Vac$_{\mathrm{O}}^{0}$ in vanadium niobium oxide (VNbO$_{5}$) (P$\bar{1}$) (O-rich) was studied in ML-r²SCAN, where its defect formation energy equals 2.99 eV.
A neutral As vacancy in Hf4AgAs (P4/mcc) (As-rich) was studied in ML-r²SCAN, where its defect formation energy equals 3.32 eV.
Within ML-r2SCAN+rVV10, V$_{\mathrm{Po}}^{0}$ in SnMg$_{2}$Po$_{2}$S$_{2}$ (I$\bar{4}$) (Po-rich) is found to have a defect formation energy of 1.52 eV.
V$_{\mathrm{Co}}^{0}$ in TiMnCo intermetallic (Imma) (Co-rich) was studied in ML-r²SCAN, where its defect formation energy equals 2.40 eV.
Within ML-r²SCAN, V$_{\mathrm{Cr}}^{0}$ in Cr$_{5}$B$_{2}$P (I4/mcm) (Cr-rich) is found to have a defect formation energy of 1.36 eV.
V$_{\mathrm{O}}^{0}$ in strontium titanium oxide (Sr$_{3}$Ti$_{2}$O$_{7}$) (P$\bar{1}$) (O-rich) was studied in ML-r²SCAN, where its defect formation energy equals 5.37 eV.
V$_{\mathrm{N}}^{0}$ in zirconium niobium nitride (Zr$_{2}$NbN) (Immm) (N-rich) was studied in ML-r²SCAN, where its defect formation energy equals 4.30 eV.
V$_{\mathrm{Mg}}^{0}$ in Mg$_{2}$SeS (P$\bar{6}$m2) (Mg-rich) was studied in ML-r2SCAN+rVV10, where its defect formation energy equals 5.01 eV.
V$_{\mathrm{Na}}^{0}$ in sodium lithium yttrium boride (NaLiY$_{5}$B$_{8}$) (P3m1) (Na-rich) was studied in ML-r²SCAN, where its defect formation energy equals 0.67 eV.
V$_{\mathrm{Cr}}^{0}$ in Cr$_{7}$ZrPr$_{4}$SiGe$_{7}$ (Cmmm) (Cr-rich) was studied in ML-r²SCAN, where its defect formation energy equals 0.82 eV.
V$_{\mathrm{Cu}}^{0}$ in MgCu$_{2}$Ga intermetallic (Fm$\bar{3}$m) (Cu-rich) was studied in ML-r²SCAN, where its defect formation energy equals -0.08 eV.
V$_{\mathrm{C}}^{0}$ in hafnium(IV) carbide (Fm$\bar{3}$m) (C-rich) was studied in ML-r²SCAN, where its defect formation energy equals 1.56 eV.
Within ML-HSE06, V$_{\mathrm{O}}^{0}$ in gadolinium sesquioxide (P$\bar{1}$) (O-rich) is found to have a defect formation energy of 6.45 eV.
V$_{\mathrm{O}}^{0}$ in ZrSi$_{2}$O$_{6}$ (C2/c) (O-rich) was studied in ML-r²SCAN, where its defect formation energy equals 5.83 eV.
V$_{\mathrm{N}}^{0}$ in NbLi$_{6}$Ba$_{2}$As$_{3}$N$_{10}$ (C2/c) (N-rich) was studied in ML-r²SCAN, where its defect formation energy equals 1.75 eV.
Within ML-r²SCAN, V$_{\mathrm{N}}^{0}$ in indium nitride (InN$_{2}$) (P6$_{3}$/mmc) (N-rich) is found to have a defect formation energy of -0.04 eV.